Machine-learning estimates for materials that may not exist (not first-principles results):

When Mn$_2$Te$_2$O$_9$ (P2$_1$/c) is calculated with ML-r2SCAN meta-GGA, the mean electron effective mass is 2.0 m_e.